Task: estimate the ML-r2SCAN+rVV10 result for Pnnm RuAs$_2$ (001) on top of P4/nmm LaSF (001), coincidence cell 2 (remark: this method failed a lab check).
Answer: interfacial work of separation 1.11 J m⁻²

Q: What does ML-r2SCAN+rVV10 give for Fm-3m NaCl (100) on top of C2/c Y$_2$SiO$_5$ (20-1) (remark: this method failed a lab check)?
A: The interfacial work of separation is 0.59 J m⁻².

Task: estimate the ML-r2SCAN+rVV10 result for I4$_1$/amd Sn (100) on top of P4/mbm V$_3$B$_2$ (110), coincidence cell 4 (remark: this method failed a lab check).
Answer: interfacial work of separation 3.22 J m⁻²

Task: estimate the ML-r2SCAN+rVV10 result for P6$_3$/mmc Nb$_4$AlC$_3$ (0001) on top of Cmc2$_1$ Y$_3$GaO$_6$ (110) (remark: this method failed a lab check).
Answer: interfacial work of separation 1.69 J m⁻²

Q: What does ML-r2SCAN+rVV10 give for P6$_3$/mmc Re (0001) on top of Pm-3m PdCu$_3$ (110), coincidence cell 4 (remark: this method failed a lab check)?
A: The interfacial work of separation is 4.04 J m⁻².

Task: estimate the ML-r2SCAN+rVV10 result for Pa-3 PdAs$_2$ (110) on top of R-3c Ga$_2$O$_3$ (0001) (remark: this method failed a lab check).
Answer: interfacial work of separation 0.83 J m⁻²

Task: estimate the ML-r2SCAN+rVV10 result for Pm-3m NbO (100) on top of P-3m1 SrMg$_2$Sb$_2$ (0001) (remark: this method failed a lab check).
Answer: interfacial work of separation 1.70 J m⁻²

Task: estimate the ML-r2SCAN+rVV10 result for Fm-3m Ag (110) on top of Fm-3m Mg$_2$Sn (111) (remark: this method failed a lab check).
Answer: interfacial work of separation 1.41 J m⁻²

Q: What does ML-r2SCAN+rVV10 give for P-6m2 InSe (0001) on top of Fd-3m C (110) (remark: this method failed a lab check)?
A: The interfacial work of separation is 0.33 J m⁻².

Task: estimate the ML-r2SCAN+rVV10 result for P-62m TaN (10-10) on top of R-3m Sr$_2$NI (0001) (remark: this method failed a lab check).
Answer: interfacial work of separation 0.81 J m⁻²

Q: What does ML-r2SCAN+rVV10 give for P4$_2$/mnm IrO$_2$ (110) on top of C2/m Ni$_3$Sn$_4$ (001), coincidence cell 2 (remark: this method failed a lab check)?
A: The interfacial work of separation is 2.24 J m⁻².

Q: What does ML-r2SCAN+rVV10 give for Fd-3m MgCu$_2$ (111) on top of P-4m2 AlInP$_2$ (100) [zincblende (110)] (remark: this method failed a lab check)?
A: The interfacial work of separation is 1.92 J m⁻².

Task: estimate the ML-r2SCAN+rVV10 result for Pm-3m YAg(111) on P21/c MoO2(10-1) (remark: this method failed a lab check).
Answer: interfacial work of separation 3.08 J m⁻²

Task: estimate the ML-r2SCAN+rVV10 result for Fm-3m Pt(111) on Pm-3m MgPd(100), fit 3 (remark: this method failed a lab check).
Answer: interfacial work of separation 3.72 J m⁻²

Q: What does ML-r2SCAN+rVV10 give for P4/mbm Ta3B2(110) on P-3m1 CaCd2As2(0001) (remark: this method failed a lab check)?
A: The interfacial work of separation is 2.48 J m⁻².

Q: What does ML-r2SCAN+rVV10 give for P6/mmm YSi$_2$ (10-10) on top of F-43m InP (110) (remark: this method failed a lab check)?
A: The interfacial work of separation is 0.94 J m⁻².

Task: estimate the ML-r2SCAN+rVV10 result for Pm-3n Nb$_3$Au (100) on top of R-3m YOF (0001) (remark: this method failed a lab check).
Answer: interfacial work of separation 0.77 J m⁻²

Q: What does ML-r2SCAN+rVV10 give for Fm-3m Pt(100) on P42/mnm SnO2(100), fit 2 (remark: this method failed a lab check)?
A: The interfacial work of separation is 1.60 J m⁻².

Task: estimate the ML-r2SCAN+rVV10 result for P4$_1$2$_1$2 SiO$_2$ (100) on top of F-43m ScNiSb (100) (remark: this method failed a lab check).
Answer: interfacial work of separation 2.38 J m⁻²

Task: estimate the ML-r2SCAN+rVV10 result for Fm-3m K$_2$O (110) on top of Pnnm CaCl$_2$ (110) (remark: this method failed a lab check).
Answer: interfacial work of separation 0.76 J m⁻²

Q: What does ML-r2SCAN+rVV10 give for R-3m CuAlO$_2$ (01-12) on top of P-4m2 InGaP$_2$ (100) [zincblende (110)] (remark: this method failed a lab check)?
A: The interfacial work of separation is 0.59 J m⁻².

Q: What does ML-r2SCAN+rVV10 give for R-3m CuAlO$_2$ (01-12) on top of P4$_2$/mnm TiO$_2$ (110), coincidence cell 2 (remark: this method failed a lab check)?
A: The interfacial work of separation is 0.85 J m⁻².

Task: estimate the ML-r2SCAN+rVV10 result for Pa-3 PdSb$_2$ (100) on top of R-3c LaAlO$_3$ (01-12) (remark: this method failed a lab check).
Answer: interfacial work of separation 0.92 J m⁻²

Q: What does ML-r2SCAN+rVV10 give for Pm-3m ScAl3(110) on P4/mbm KAlF4(001) (remark: this method failed a lab check)?
A: The interfacial work of separation is 0.29 J m⁻².